F-43m CdS(110) on P42/m PdS(110), fit 2 by ML-r²SCAN+rVV10 with HSE06 band edges => VBO (CdS relative to PdS) -0.20 eV
Ag2HgGa2S5 [Cm, monoclinic] by ML-DFT (r2SCAN) => ε_inf 6.99
ScP(0001) [P63/mmc, hexagonal] by ML-DFT (r2SCAN) => WF 4.48 eV
Sb6Te13 [R-3m] by ML-DFT (r2SCAN) => bulk elastic modulus 22.3 GPa